These calculated values have been blurred a little, so none is exact

* zinc-blende SiGe, Sn on Ge's site next to Sn on Ge's site, an ordered alloy: approximate HSE06 (remark: Sn_Ge–Sn_Ge(0) can rearrange into a lower defect; Sn_Ge(0) can rearrange into a lower defect) binding energy associated with Sn_Ge(0) + Sn_Ge(0) → Sn_Ge–Sn_Ge(0) 0.07 eV
* Hf0.5Zr0.5O2 in hafnia's polar orthorhombic form, with Hf and Zr in alternate (001) planes, V_O defect as a nearest neighbour of Ta on the Hf sublattice: approximate HSE06 (+1/0) level measured from the valence band maximum 4.74 eV
* zinc-blende AlAs, Te at a site normally held by As in the first coordination shell of the Al monovacancy: approximate HSE06 E(0/-1) − E_VBM 1.01 eV
* monoclinic HfO2, Ta on the Hf sublattice with La on the Hf sublattice as its nearest neighbour: approximate HSE06 binding energy of the complex formed via La_Hf(0) + Ta_Hf(+1) → La_Hf–Ta_Hf(+1) 0.41 eV
* In2O3 (Ia-3), zinc migration by the vacancy mechanism, bixbyite, on In's site, paired with a vacancy of In, charge -4: approximate r2SCAN (remark: The guest and the vacancy have formal charges of one sign, so they may repel, and be kept together only by the definition) activation energy for migration (in all three dimensions) 1.85 eV
* diamond cubic Si, Sn-on-Si substitution and Zn on the Si sublattice on neighbouring sites: approximate HSE06 equilibrium binding energy at the valence band's top 0.32 eV
* monoclinic ZrO2, Sc in place of one Zr atom beside a Ge atom occupying a Zr site: approximate HSE06 (remark: the host may rearrange around Ge_Zr–Sc_Zr(+1)) location of ε(+1/0) above the valence band edge 0.47 eV
* C (Fd-3m), Ge in place of one C atom next to P on the C site: approximate HSE06 reaction energy gain for Ge_C(0) + P_C(0) → Ge_C–P_C(0) -1.39 eV
* zincite (ZnO), Cl replacing an O atom next to Si at a Zn site: approximate HSE06 reaction energy gain for Cl_O(+1) + Si_Zn(+2) → Cl_O–Si_Zn(+3) -1.78 eV
* monoclinic Ga2O3, Al on Ga's site next to S on O's site: approximate HSE06 binding energy of the complex formed via Al_Ga(0) + S_O(+2) → Al_Ga–S_O(+2) -0.32 eV
* α-Al2O3, substitutional Cl on the O site directly beside the Zr_Al substitutional defect: approximate HSE06 neutral binding energy 2.04 eV
* BeO (P63mc), F substituting O and migrating via a O vacancy, q = +1, wurtzite: approximate r2SCAN (remark: At the highest saddle the closed shell isn't the lowest electronic state) migration barrier (within the (0 0 1) plane) 4.69 eV
* wurtzite GaN (P63mc), substitutional Ca on the Ga site adjacent to a vacancy on the Ga sublattice: approximate HSE06 (remark: Ca_Ga–v_Ga(-4) may not be converged; Ca_Ga–v_Ga can rearrange into a lower defect) equilibrium binding energy at the conduction band's bottom -1.3 eV
* 4H-SiC, B_C-Be_Si complex: approximate HSE06 (remark: B_C–Be_Si(+3) can rearrange into a lower defect; B_C–Be_Si(+2) can rearrange into a lower defect; B_C–Be_Si(+2) has rearranged away from the named sites; B_C–Be_Si can rearrange into a lower defect) E(+3/+2) − E_VBM 0.01 eV
* α-quartz SiO2 (P3221), S substituting for O adjacent to a single Hf atom replacing Si: approximate HSE06 (remark: some electrons of Hf_Si–S_O(-2) may be the host's own; the host may rearrange around Hf_Si–S_O(-2)) energy of the 0/-2 transition below the conduction band bottom 0.21 eV
* BAs (F-43m), interstitial H [-1], zinc-blende: approximate r2SCAN migration energy (in all three dimensions) 0.58 eV
* wurtzite AlN (P63mc), complex of substitutional Zn on the Al sublattice and a V_Al vacancy: approximate HSE06 (remark: Zn_Al–v_Al can rearrange into a lower defect; v_Al can rearrange into a lower defect) charge-neutral pair binding energy 0.47 eV
* GeO2 (P3121), migration of interstitial Al, α-quartz, charge +3: approximate r2SCAN migration barrier (along [0 0 1]) 0.72 eV
* zinc-blende CdTe (F-43m), complex of Ga on the Cd site and a H interstitial: approximate HSE06 +2/0 ionization level above the VBM 0.49 eV
* zinc-blende GaP, Ga-site B with an adjacent Ga vacancy, q = -3: approximate HSE06 (remark: The lowest form's or the saddle's largest moves, in the smaller cell and then in HSE06, add up to over 0.8 Å, so HSE06's value is less sure) migration barrier (in all three dimensions) 3.6 eV
* GaSb (F-43m), Ag atom at an interstitial site in charge state +1, zinc-blende: approximate r2SCAN diffusion barrier (in all three dimensions) 0.61 eV
* bulk hexagonal BN, complex of carbon on the boron site and carbon in place of one boron atom: approximate HSE06 pair binding energy (C_B(0) + C_B(0) → C_B–C_B(0)) -0.01 eV
* hafnon (HfSiO4), Y substituting for Hf beside La in place of one Hf atom: approximate HSE06 transition level below conduction band (-1/-2) 6.61 eV
* fluorite CaF2, nearest-neighbour configuration of one O atom in place of a host F atom and one O atom in place of a host F atom: approximate HSE06 (remark: the host may rearrange around O_F(+1)) fixed-charge binding energy for O_F(+1) + O_F(+1) → O_F–O_F(+2) 3.71 eV
* diamond-cubic Ge (Fd-3m), Bi on Ge's site next to Ga on Ge's site: approximate HSE06 neutral complex dissociation energy 0.76 eV
* molybdenite (MoS2) (P63/mmc), single C atom replacing S and one Se atom in place of a host S atom side by side: approximate HSE06 (remark: C_S–Se_S(-1) has its parts in two layers) ε(0/-1) referenced to the valence band edge 0.69 eV
* rhombohedral LaAlO3, F substituting O and migrating via a O vacancy in charge state +3: approximate HSE06 (remark: The guest and the vacancy have formal charges of one sign, so they may repel, and be kept together only by the definition) long-range migration barrier (in all three dimensions) 0.36 eV
* hexagonal La2O3 (P-3m1), complex of F at a site normally held by O and the La monovacancy at nearest-neighbour separation: approximate HSE06 (remark: F_O–v_La can rearrange into a lower defect) transition level below conduction band (-2/-3) 0.22 eV
* zinc-blende GaAs, complex of a Cu atom occupying a Ga site and N at an As site: approximate HSE06 fixed-charge binding energy for Cu_Ga(-2) + N_As(0) → Cu_Ga–N_As(-2) 0.55 eV